Estimated by a model fitted to DFT

a PbBr2(001)/Bi2Se3(0001) junction was studied in ML-predicted r2SCAN+rVV10, where its work of separation equals 0.2 J/m².

Within ML-predicted r2SCAN+rVV10, a TiAl(101) coating on Si-terminated CoSi(111) (remark: this method has passed no lab check, and failed one on pairs that react) is found to have a work of separation of 3.8 J/m².

Within ML-predicted r2SCAN+rVV10, a Ni3Si(111)/FeAl3Si2(001) junction is found to have a work of separation of 3.5 J/m².

Within ML-predicted r2SCAN+rVV10, a VIr3(100)/Sb2Se3(100) junction (remark: this method failed a lab check: work of separation) is found to have a work of separation of 3 J/m².

Within ML-predicted r2SCAN+rVV10, Fd-3m LaRu2(100) on Pm-3m ZrRu(110) is found to have a work of separation of 3.6 J/m².

Within ML-predicted r2SCAN+rVV10, Sr(111) on Si-ended Mo5Si3(110) (W5Si3 structure) (remark: this method has passed no lab check, and failed one on pairs that react) is found to have a work of separation of 1.8 J/m².

a TiN(001) coating on Nb2C(01−11) was studied in ML-predicted r2SCAN+rVV10 (remark: this method has passed no lab check, and failed one on pairs that react), where its work of separation equals 2.9 J/m².

Within ML-predicted r2SCAN+rVV10, a TaC(100)/KZnF3(110) junction (remark: this method failed a lab check: work of separation) is found to have a work of separation of 0.8 J/m².

an InP(111)B/rhombohedral MoS2(0001) junction was studied in ML-predicted r2SCAN+rVV10, where its work of separation equals 0.3 J/m².

Within ML-predicted r2SCAN+rVV10, a Nb3S4(11-20)/TiAl3(112) junction is found to have a work of separation of 1.3 J/m².

Within ML-predicted r2SCAN+rVV10, an Ag2F(01-11)/AgGaSe2(101) junction (remark: this method failed a lab check: work of separation) is found to have a work of separation of 1 J/m².

a PtIn2(110)/Sr2Ge(100) junction was studied in ML-predicted r2SCAN+rVV10 (remark: this method failed a lab check: work of separation), where its work of separation equals 1.3 J/m².

an In(110)/Zr2Ni(101) junction was studied in ML-predicted r2SCAN+rVV10, where its work of separation equals 2.6 J/m².

a TbHg(110)/AgGaSe2(101) junction was studied in ML-predicted r2SCAN+rVV10 (remark: this method failed a lab check: work of separation), where its work of separation equals 1.8 J/m².

Within ML-predicted r2SCAN+rVV10, a Ti2Se(010)/Al4C3(0001) junction (remark: this method failed a lab check: work of separation) is found to have a work of separation of 1.8 J/m².

a BaO(100)/NaLuS2(10-14) junction was studied in ML-predicted r2SCAN+rVV10, where its work of separation equals 1.2 J/m².